These calculated values have been blurred a little, so none is exact

{"compound": "molybdenite (MoS2)", "space_group": "P63/mmc", "system": "C at a S site paired with a Ti atom occupying a Mo site", "method": "approximate HSE06", "-1/-2 level below the conduction band minimum [eV]": 0.46}
{"compound": "α-quartz SiO2", "space_group": "P3221", "system": "Ge occupying one Si site next to Ge substituting for Si", "method": "approximate HSE06", "remark": "Ge_Si–Ge_Si(-2) has rearranged away from the named sites; some electrons of Ge_Si–Ge_Si(-2) may be the host's own; the host may rearrange around Ge_Si–Ge_Si(-2)", "E_C − ε(0/-2) [eV]": 1.04}
{"compound": "HfZrO4", "space_group": "Pc", "system": "Al_Hf substitutional defect as a nearest neighbour of the Si-on-Hf substitution, an ordered alloy", "method": "approximate HSE06", "remark": "the host may rearrange around Al_Hf–Si_Hf(+1)", "fixed-charge binding energy (q = +1) [eV]": 0.49}
{"compound": "Y3Al5O12", "system": "Ti atom at an interstitial site in the +2 charge state, garnet, unpaired electrons: 2", "method": "approximate HSE06", "rate-limiting migration barrier (in all three dimensions) [eV]": 0.39}